README: all listed values are machine-learned estimates of what the stated method would give and should not be cited as calculations or measurements. Some random noise has been added.

We consider the complex formed by B on a lattice site and Sb on a lattice site (B_Ge–Sb_Ge) in Ge, for which the ML-predicted DFT-HSE06 binding energy (positive if they attract) (between neutral defects) is 1.07 eV.
The ML-predicted DFT-HSE06 complex binding energy (positive = bound) for neutral defects for the complex formed by a vanadium-for-Si substitution and a Si monovacancy in zinc-blende SiGe (atomically ordered alloy) is 2.3 eV.
Density functional theory with ML-predicted DFT-HSE06 puts the interstitial detachment energy (cost of moving the added interstitial far from the cluster, all species neutral) for a complex of one vacancy and three Ge on adjoining lattice sites in diamond cubic Si (Fd-3m) with the Ru_i defect attached at 3.8 eV.
ML-predicted DFT-HSE06 puts the trap binding energy (last interstitial only, all species neutral, positive if trapped) for N at an interstitial site added to the vacancy-dopant cluster SiV in Ge at 3.6 eV.
What does ML-predicted DFT-HSE06 give for the attachment energy (one extra neutral interstitial joining a neutral cluster, positive if bound) of a single Li interstitial added to a dopant-vacancy complex of composition P3V in α-germanium? 2.48 eV.
